# Properties predicted by machine learning for possibly hypothetical materials

ML-r²SCAN0 run on SrSc4Si5O17 [P21/m] finished: electronic part of the relative permittivity (εel) = 2.94
ML-HSE06 run on triclinic Hf6SiGe2O18 [P-1] finished: electronic part of the relative permittivity (εel) = 4.04
ML-r2SCAN run on monoclinic potassium silver oxide (KAg3O2) [C2/m] finished: electronic dielectric permittivity εel (r2SCAN meta-GGA) = 5.55
ML-HSE06 run on tetragonal strontium sodium oxide (SrNa2O4) [I41/a] finished: electronic part of the relative permittivity (εel) = 2.71
ML-r2SCAN run on monoclinic Hg2H18C18Br4N3Cl3 [Pm] finished: electronic dielectric permittivity εel (r2SCAN meta-GGA) = 3.24
ML-HSE06 run on tetragonal lithium indium selenide (LiInSe2) [I-42d] finished: electronic part of the relative permittivity (εel) = 5.19
ML-HSE06 run on monoclinic barium strontium tin oxide (BaSr3Sn3O10) [Pc] finished: electronic part of the relative permittivity (εel) = 3.80
ML-r2SCAN run on AcSF [R-3m] finished: electronic dielectric permittivity εel (r2SCAN meta-GGA) = 4.30